# Surrogate-model predictions for materials that may not exist (not simulated directly)

| crystal | space group | method | result |
|---|---|---|---|
| Ge₂IrPd₂Au₂(001) | Pnma | an ML model of the study of adsorption in HSE06 (starting from r²SCAN+rVV10's structures) | adsorption energy of O by HSE06 2.4 eV |
| NiLiH(110) | P4/mmm | ML-BEEF-vdW, on RPBE's structures | adsorption energy of H by BEEF-vdW -0.4 eV |